# Estimates from a network trained on simulations for possibly hypothetical materials (not first-principles results)

With ML-r2SCAN+rVV10, we obtain for SrBPO5 (space group P3121) a shear modulus of elasticity of 57 GPa. Calculations on MgInGa$_{3}$ (space group P2$_{1}$/c, No. 14) with ML-r2SCAN yield a shear modulus of elasticity of 18.2 GPa. Calculations on Zr$_{2}$SnP (space group R3m, No. 160) with ML-r2SCAN yield a shear modulus of elasticity of 55 GPa. Calculations on Ba$_{2}$SrNiO$_{4}$ (space group Immm, No. 71) with ML-r2SCAN+U yield a shear modulus of elasticity of 44.9 GPa. With ML-r2SCAN+rVV10, we obtain for SmGaO3 (space group Pnma) a shear modulus of elasticity of 95 GPa. With ML-PBEsol, we obtain for Sr$_{3}$Y$_{3}$MoN$_{17}$ (space group Pnma, No. 62) a shear modulus of elasticity of 33.0 GPa. With ML-r2SCAN+rVV10, we obtain for TaNb$_{2}$V$_{3}$Se$_{4}$S$_{8}$ (space group P3m1, No. 156) a shear modulus of elasticity of 28.6 GPa. Calculations on Ti4Nb3Sb (space group P4/mmm) with ML-r2SCAN yield a shear modulus of elasticity of 40.6 GPa.